# Predictions of a model fitted to DFT for materials that may not exist

According to ML-r2SCAN+rVV10, Y5CoTe4 in R-3 has a predicted band gap of 0.00 eV. At the ML-r2SCAN+rVV10 level, CaIn2Ge2As2 in P-3 shows a predicted band gap of 0.00 eV. At the ML-r2SCAN meta-GGA level, Ca2ZnNi9 in R-3m shows a predicted band gap of 0.00 eV. At the ML-r2SCAN meta-GGA level, La2Mg4Pd9Au12 in C2/m shows a predicted band gap of 0.00 eV. According to ML-r2SCAN meta-GGA, LaMgPd2 in Amm2 has a predicted band gap of 0.00 eV. At the ML-r2SCAN meta-GGA level, Ca3Zn2O5 in P3m1 shows a predicted band gap of 1.92 eV. At the ML-r2SCAN meta-GGA level, SrNi2N2 in I4_1/amd shows a predicted band gap of 0.32 eV. According to ML-r2SCAN+rVV10, ZnC6O3NH14Cl in P-1 has a predicted band gap of 5.38 eV.